Surrogate-model predictions

[surrogate r²SCAN+rVV10] Fm-3m Au(100) on R-3m RbTmO2(0001) (remark: this method failed a lab check: work of separation): work per unit area to separate the interface into two free surfaces = 0.54 J m⁻²
[surrogate r²SCAN+rVV10] Hf(0001) on NiGe(011) (MnP structure) (remark: this method has passed no lab check, and failed one on pairs that react): reversible work per unit area to separate the interface into two free surfaces = 3.85 J m⁻²
[surrogate r²SCAN+rVV10] Pm-3m FeNi3(110) on Pm-3m PrCd(100): work per unit area to separate the interface into two free surfaces = 3.75 J m⁻²
[surrogate r²SCAN+rVV10] cubic BaMoO3 (110)/rhombohedral RbErS2 (10-14) interface (remark: this method failed a lab check: work of separation): work per unit area to separate the interface into two free surfaces = 0.89 J m⁻²
[surrogate r²SCAN+rVV10] CsCl-type TbZn (111)/monoclinic Nb2O5 (100) interface (remark: this method failed a lab check: work of separation): work per unit area to separate the interface into two free surfaces = 2.72 J m⁻²
[surrogate r²SCAN+rVV10] P63mc ZnO(11-20) on Cm InGa3N4(010) [wurtzite (11-20)]: work per unit area to separate the interface into two free surfaces = 3.22 J m⁻²
[surrogate r²SCAN+rVV10] fcc Pb (111)/rhombohedral Sb (0001) interface: work per unit area to separate the interface into two free surfaces = 0.54 J m⁻²
[surrogate r²SCAN+rVV10] cubic CaSe (100)/tetragonal BaHI (001) interface: work per unit area to separate the interface into two free surfaces = 0.19 J m⁻²
[surrogate r²SCAN+rVV10] B27-TiB (101)/tetragonal Ta2Ni (101) interface: work per unit area to separate the interface into two free surfaces = 5.2 J m⁻²
[surrogate r²SCAN+rVV10] P4/mmm FePt(001) on P63/mmc V2GaC(10-10): work per unit area to separate the interface into two free surfaces = 3.11 J m⁻²
[surrogate r²SCAN+rVV10] rhombohedral CaCN2 (01-12)/trigonal CaZn2As2 (0001) interface: work per unit area to separate the interface into two free surfaces = 0.74 J m⁻²
[surrogate r²SCAN+rVV10] Sr (111) in contact with LaGaO3 (120) (remark: this method failed a lab check: a work of adhesion's change between two substrates): reversible work per unit area to separate the interface into two free surfaces = 1.49 J m⁻²